{"compound": "niobium sulfide (NbS4)", "space_group": "C2/c", "system": "C substituting for S (C_S)", "method": "ML-HSE06", "remark": "further charges may be stable", "transition level below conduction band (+1/0) [eV]": 1.3}